Estimates, from a fitted model

Each compound, then its ML-estimated elastic constant c11 [GPa]
Cu0.99Au0.01 170
Cu1.04La0.9Se1.96 102
Hf$_{0.58}$Cr$_{2.42}$ 250
La2SeF4 155
Pd$_4$MgCa 162
Mo$_3$Bi$_7$ 94
SmMgNi4 173
Ga$_3$Ge 85